Neural-network predictions for known or invented materials (not first-principles results).

With ML-r²SCAN, we obtain for the (10-1) surface of Sr8PtAu2N in P2/m a work function of 2.6 eV.

Calculations on In1 La1 S3 in Pnma, orthorhombic with ML-r²SCAN yield an electronic permittivity of 7.9.